Fm-3m TiN(100) on Pnma SrCaSi(001) by ML-r2SCAN+rVV10 with HSE06 band edges (remark: this method failed a lab check) -> electron barrier 0.53 eV
P63/mmc NiSb(10-10) on I-42d AgAlTe2(110) by ML-r2SCAN+rVV10 with HSE06 band edges (remark: this method failed a lab check) -> electron barrier 1.19 eV
Fm-3m ErAs(100) on top of P6_3/mmc BaNiO3(11-20) by ML-r2SCAN+rVV10 with HSE06 band edges (remark: this method failed a lab check; 4f levels left out) -> electron barrier 0.40 eV
Im-3m V(100) on top of Fm-3m PbS(100) by ML-r2SCAN+rVV10 with HSE06 band edges (remark: this method failed a lab check) -> electron barrier 0.02 eV
P6/mmm YB2(10-11) on I4/mcm CsN3(100) by ML-r2SCAN+rVV10 with HSE06 band edges (remark: this method failed a lab check) -> electron barrier 1.48 eV
Fm-3m Ag(111) on top of Fd-3m Lu2Sn2O7(110) by ML-r2SCAN+rVV10 with HSE06 band edges (remark: this method failed a lab check) -> electron barrier 1.56 eV
Fdd2 Y3Ge5(010) on top of R-3m Sb2Te3(0001) by ML-r2SCAN+rVV10 with HSE06 band edges (remark: this method failed a lab check) -> electron barrier -0.25 eV
P4_2/nmc Nb4O5(100) on top of P6_3mc ZnS(0001)A [4H polytype] by ML-r2SCAN+rVV10 with HSE06 band edges (remark: this method failed a lab check) -> electron barrier 1.43 eV
P-6m2 WN(0001) on top of P4/ncc Sr3SiO5(101) by ML-r2SCAN+rVV10 with HSE06 band edges (remark: this method failed a lab check) -> electron barrier 2.39 eV
Fm-3m ErSb(100) on top of Pbam PbZrO3(001) by ML-r2SCAN+rVV10 with HSE06 band edges (remark: this method failed a lab check; 4f levels left out) -> electron barrier 0.23 eV
P6_3/mmc Ti2GaN(0001) on top of Pnnm OsAs2(001), fit 2 by ML-r2SCAN+rVV10 with HSE06 band edges (remark: this method failed a lab check) -> electron barrier 0.79 eV
Pnma PtSi(100) on top of Fm-3m MgO(100), fit 2 by ML-r2SCAN+rVV10 with HSE06 band edges (remark: this method failed a lab check) -> electron barrier 3.05 eV
P4/mbm V3B2(100) on top of P31c Si3N4(10-10) by ML-r2SCAN+rVV10 with HSE06 band edges (remark: this method failed a lab check) -> electron barrier 3.51 eV
Fd-3m SrPd2(110) on P63/mmc GaSe(0001) by ML-r2SCAN+rVV10 with HSE06 band edges (remark: this method failed a lab check) -> electron barrier 0.35 eV
Fm-3m HoTe(100) on top of Cmcm Sr2Ta2O7(010) by ML-r2SCAN+rVV10 with HSE06 band edges (remark: this method failed a lab check; 4f levels left out) -> electron barrier -0.06 eV
Fm-3m Al(110) on top of P4_2/nmc Zn3P2(001) by ML-r2SCAN+rVV10 with HSE06 band edges (remark: this method failed a lab check) -> electron barrier 0.83 eV
P4/mmm MnAl(001) on Amm2 BaTiO3(100) by ML-r2SCAN+rVV10 with HSE06 band edges (remark: this method failed a lab check) -> electron barrier 0.31 eV
P42/mnm TaO2(100) on P-43n Ag3PO4(110) by ML-r2SCAN+rVV10 with HSE06 band edges (remark: this method failed a lab check) -> electron barrier 0.18 eV
Im-3m Nb(111) on top of P6_3/mmc MoSe2(0001) by ML-r2SCAN+rVV10 with HSE06 band edges (remark: this method failed a lab check) -> electron barrier 0.58 eV
Fm-3m Pt(100) on top of P-3m1 MgCl2(0001) by ML-r2SCAN+rVV10 with HSE06 band edges (remark: this method failed a lab check) -> electron barrier 3.05 eV
I4/mcm Nb5Si3(110) on R-3m RbNdSe2(0001) by ML-r2SCAN+rVV10 with HSE06 band edges (remark: this method failed a lab check; 4f levels left out) -> electron barrier 1.96 eV
Im-3m Ta(110) on top of I-4 Cu2ZnGeTe4(001) by ML-r2SCAN+rVV10 with HSE06 band edges (remark: this method failed a lab check) -> electron barrier 0.12 eV
Fm-3m ThN(110) on F-43m CdSe(110) by ML-r2SCAN+rVV10 with HSE06 band edges (remark: this method failed a lab check) -> electron barrier -0.27 eV
P-6m2 NbN(10-10) on top of R-3c GaF3(10-14) by ML-r2SCAN+rVV10 with HSE06 band edges (remark: this method failed a lab check) -> electron barrier 2.35 eV
P6_3/mmc Tb(10-11) on top of F-43m ScPtSb(110) by ML-r2SCAN+rVV10 with HSE06 band edges (remark: this method failed a lab check; 4f levels left out) -> electron barrier 0.78 eV
Fm-3m Yb(100) on top of Fm-3m YN(100) by ML-r2SCAN+rVV10 with HSE06 band edges (remark: this method failed a lab check) -> electron barrier -0.31 eV
Pm-3m Ni3Ge(110) on top of F-43m ZnS(110) by ML-r2SCAN+rVV10 with HSE06 band edges (remark: this method failed a lab check) -> electron barrier 1.52 eV
Fm-3m Co2MnSi(110) on top of I-42d AgAlS2(101) by ML-r2SCAN+rVV10 with HSE06 band edges (remark: this method failed a lab check) -> electron barrier 1.41 eV
I4_1md NbAs(001) on top of Ia-3 La2O3(110) by ML-r2SCAN+rVV10 with HSE06 band edges (remark: this method failed a lab check) -> electron barrier 1.01 eV
Pm-3m Ti3AlN(100) on top of R-3 ZnPdF6(01-12) by ML-r2SCAN+rVV10 with HSE06 band edges (remark: this method failed a lab check) -> electron barrier 0.76 eV
R32 Ni3Se2(10-11) on top of F-43m BeTe(110) by ML-r2SCAN+rVV10 with HSE06 band edges (remark: this method failed a lab check) -> electron barrier 1.51 eV
P6_3/mmc Zr2InN(0001) on top of R3m Ga3PO7(11-20) by ML-r2SCAN+rVV10 with HSE06 band edges (remark: this method failed a lab check) -> electron barrier 0.59 eV